Surrogate-model predictions

We ran ML-predicted HSE06 on a nearest-neighbor pair of a K_i interstitial and interstitial carbon in 4H-SiC and found that its binding energy (positive if they attract) (between neutral defects) is 2 eV.
We ran estimated HSE06 on a single C interstitial and an interstitial H atom side by side in zinc-blende GaAs (F-43m) and found that its binding energy (Fermi level at mid-gap) is 1.47 eV.
When Te in place of one Ge atom paired with a Be atom at an interstitial site in diamond-cubic Ge is calculated with ML-predicted HSE06, the binding energy (positive if they attract) (Te_Ge(+2) + Be_i(0) → Te_Ge–Be_i(+2)) is 0.56 eV.
We ran surrogate HSE06 on a complex of substitutional In on the Hf site and an interstitial H atom at nearest-neighbour separation in Hf0.5Zr0.5O2 in hafnia's polar orthorhombic form, with Hf and Zr in alternate (001) planes and found that its binding energy (positive if they attract) (In_Hf(0) + H_i(+1) → In_Hf–H_i(+1)) is 0.17 eV.